Machine-learning estimates, not calculations

formula, space group, case, functional, remark, result
α-quartz SiO2, P3221, Sr_Si-V_O pair, estimated HSE06, shallow levels aren't counted, E(+1/0) − E_VBM 2.28 eV
beta-Ga2O3, -, Mo on Ga's site next to S on O's site, estimated HSE06, shallow levels aren't counted, E(+2/+1) − E_VBM 1.97 eV